These calculated values have been blurred a little, so none is exact.

For Mg on Al's site next to a vacancy of Al in rhombohedral LaAlO3 (R-3c), we find the approximate DFT-r2SCAN lowest total energy found for defects 5.37 Å apart minus that of the nearest pair in the -4 charge state to be -0.22 eV.
Question: For a scandium atom occupying a silicon lattice site adjacent to a silicon-on-carbon antisite defect in 4H-silicon carbide, what is the pairing energy (energy released on pairing) for neutral defects in approximate DFT-HSE06? Answer: 1.0 eV.
Turning to hydrogen in ruthenium at 850 K, the approximate DFT-r2SCAN E_seg at the most stable site amounts to about -0.35 eV.
System: an aluminum atom occupying a zinc lattice site adjacent to a gallium-on-zinc antisite defect in InGaZnO₄ (IGZO) (No. 10, long-range-ordered alloy); functional: approximate DFT-HSE06; pairing energy (energy released on pairing) for neutral defects: about -0.82 eV.
Here the VBO (ZnSe₀.₅₆₂₅Te₀.₄₃₇₅ relative to In₀.₅₆₂₅Al₀.₄₃₇₅As₀.₅₆₂₅P₀.₄₃₇₅) for the ZnSe₀.₅₆₂₅Te₀.₄₃₇₅–In₀.₅₆₂₅Al₀.₄₃₇₅As₀.₅₆₂₅P₀.₄₃₇₅ heterointerface, coherently strained to (110)-oriented In₀.₃₇₅Ga₀.₆₂₅As is given by approximate HSE06+SOC as about 0.11 eV.
In the approximate r2SCAN+rVV10 with HSE06 band edges description of a F4̄3m indium arsenide (111)A/P3̄m1 CaMg₂As₂(0001) heterostructure, the CBO (InAs relative to CaMg₂As₂) is about -1.56 eV.
Estimated energy barrier for migration within the (1 0 0) plane for sulfur diffusing interstitially in monoclinic hafnium oxide (-2 charge state) (remark: r2SCAN's barrier changed by +0.62 eV from the smaller supercell to the larger, so it may not be converged in the cell's size; The r2SCAN search in 240 sites also met a path whose top is at only about 1.2 eV) (approximate DFT-r2SCAN): about 2.13 eV.
Approximate DFT-r2SCAN puts the energy of the highest saddle point for an impurity jump for Fe migration by the vacancy mechanism in GaN (P63mc, wurtzite, on Ga's site, paired with a vacancy of Ga, charge -3, unpaired electrons: 5) at 1.71 eV.
Within the approximate DFT-r2SCAN approximation, the lowest total energy found for defects 5.91 Å apart minus that of the nearest pair in the +2 charge state for S on P's site next to S on P's site in zinc-blende InP (F-43m) takes the value about -0.21 eV.
Based on approximate r2SCAN+rVV10, the work of separation (WoS) for Pa3̄ palladium diarsenide (110) on top of Cmce cobalt digermanide (110) is estimated at 2.98 J m-2.
The approximate DFT-r2SCAN result for the site-energy difference ΔE (Al₀.₅Ga₀.₅As interior − GaAs interior) of substitutional P on the As site at the Al₀.₅Ga₀.₅As/GaAs(001) interface (1.56×10¹⁴ cm⁻²) is 0.03 eV.
Property: segregation energy per defect; system: a Σ19(331) iridium grain boundary containing an interstitial phosphorus impurity at site 1; approximate LDA (VASP, on a learned potential's structure, mesh ang: 32) value: -2.18 eV.
Question: For a carbon atom occupying a boron lattice site adjacent to a magnesium atom occupying a boron lattice site in h-boron nitride (No. 194) (remark: C_B–Mg_B(-2) has rearranged away from the named sites), what is the metastable Ec − ε(2-/-) in approximate DFT-HSE06? Answer: 0.57 eV.
We consider As in W at 550 K, for which the approximate DFT-r2SCAN ΔG_seg at grain boundaries is about -1.9 eV.
This section concerns the InAs/GaSb(001) heterojunction with an interfacial Cu interstitial (1.33×10¹⁴ cm⁻²), whose energy to transfer the dopant from the GaSb interior to the interface in approximate DFT-HSE06 is -0.1 eV.
Estimated pairing energy (energy released on pairing) for P(Si)• + Y(Zr)′ → (P(Si)-Y(Zr))× for a phosphorus atom occupying a silicon lattice site adjacent to an yttrium atom occupying a zirconium lattice site in zircon (ZrSiO₄) (approximate DFT-HSE06): 0.2 eV.
Within the approximate DFT-r2SCAN approximation, the segregation energy per defect for a Σ19(331) grain boundary in Cu with substitutional P at the loose site (2-fold supercell) takes the value -0.4 eV.
